Surrogate-model predictions

Within ML-predicted HSE06, the Lu_Ga–S_N center in wurtzite GaN is found to have an Eb for neutral pair from neutral constituents (energy released on pairing) of -0.16 eV.
Within ML-predicted HSE06, Lu on Ga's site next to Re on Ga's site in CuAu-I ordered InGaAs2 (P-4m2) (an ordered alloy) is found to have an Eb for neutral pair from neutral constituents (energy released on pairing) of 0.1 eV.
Within ML-estimated HSE06, the As_O–V_O center in orthorhombic Si₂N₂O (Cmc2₁) is found to have an Eb for As_O⁰ + V_O⁺² → (As_O–V_O)⁺² (energy released on pairing) of 0.66 eV.
Within estimated HSE06, the Te_O–Coᵢ center in hafnon (HfSiO₄) is found to have an Eb for Te_O⁻² + Coᵢ⁻¹ → (Te_O–Coᵢ)⁻³ (energy released on pairing) of 0.32 eV.
The Sn_Si–Y_Si center in low quartz (SiO₂) was studied in estimated HSE06, where its Eb for Sn_Si⁰ + Y_Si⁰ → (Sn_Si–Y_Si)⁰ (energy released on pairing) equals 0.27 eV.
F on O's site next to P on O's site in monoclinic HfO2 (P21/c) was studied in estimated HSE06, where its Eb for F_O⁺¹ + P_O⁻¹ → (F_O–P_O)⁰ (energy released on pairing) equals 0.52 eV.
The Au_Si–Sr_Si center in diamond cubic Si (Fd3̄m) was studied in ML-estimated HSE06, where its Eb for Au_Si⁻¹ + Sr_Si⁰ → (Au_Si–Sr_Si)⁻¹ (energy released on pairing) equals 2.12 eV.
The I_Si–Cᵢ center in zincblende Si₀.₅Ge₀.₅ (F4̄3m) (ordered alloy structure) was studied in ML-predicted HSE06, where its Eb for I_Si⁰ + Cᵢ⁻¹ → (I_Si–Cᵢ)⁻¹ (energy released on pairing) equals 1.51 eV.
The C_Y–F_O center in cubic Y₂O₃ was studied in ML-HSE06, where its Eb for Fermi level at the conduction band minimum (energy released on pairing) equals 1.76 eV.
The P_Ge–Liᵢ center in diamond-cubic Ge was studied in surrogate HSE06, where its Eb for neutral pair from neutral constituents (energy released on pairing) equals 0.02 eV.
Within ML-estimated HSE06, the Fe_In–S_O center in bixbyite In₂O₃ (Ia3̄) is found to have an Eb for neutral pair from neutral constituents (energy released on pairing) of 0.37 eV.
Within surrogate HSE06, the Ge_Mo–Ta_Mo center in 2H-MoS₂ (P6₃/mmc) is found to have an Eb for Ge_Mo⁰ + Ta_Mo⁻¹ → (Ge_Mo–Ta_Mo)⁻¹ (energy released on pairing) of -0.03 eV.